| Formula | Symmetry | Method | Remark | Predicted band gap [eV] |
|---|---|---|---|---|
| Sn7ZrMg8P16 | I-4 | ML-HSEsol | - | 2.13 |
| B2Ge7O15 | P-1 | ML-DFT-HSE06 | - | 4.60 |
| TaWTe4 | Cm | ML-HSEsol | - | 0.00 |
| TaNb3I4Br4O4F4 | P-1 | ML-DFT-HSE06 | - | 1.78 |
| Rb3KOs2O8 | P-3m1 | ML-DFT-HSE06 | - | 2.47 |
| K2BiPuS4 | P2/m | ML-DFT-HSE06 | - | 2.44 |
| NdSbAs | P-3m1 | ML-DFT-HSE06 | 4f levels left out | 0.00 |
| C12H7BrCl2O3S | P-1 | ML-DFT-HSE06 | - | 4.24 |